crystal	symmetry	theory	electron band mass [mₑ]
CaBaOS	Pnma	ML-r²SCAN	0.6